Estimates, from a fitted model

ML-estimated cell parameter c [Å]
C$_{17}$Rh$_{10}$ [P$\bar{4}$c2] | 5.38
Mg3Sb1.66P0.34 [P42/nmc] | 8.22
Rb2MnNiF6 [R-3m] | 14.05
Al$_{2.128}$Ga$_{0.2}$Ge$_{0.684}$Ni$_{1.988}$ [P$\bar{3}$m1] | 7.98
Re3Br7O7 [P31c] | 6.99
KCdCu$_{7}$Se$_{2}$Br$_{9}$O$_{8}$ [P6$_{3}$/mmc] | 12.85
ReSe2Br12 [R-3, rhombohedral] | 17.26
DyCoSb [P$\bar{6}$2m] | 4.741